Neural-network predictions.

With ML-HSE06 with spin–orbit coupling, we obtain for the AlSb0.75As0.25/In0.8125Al0.1875As0.125P0.875 heterojunction (substrate: InP(001)) (remark: this method failed a lab check) a hole barrier from the first layer into the second of 0.72 eV.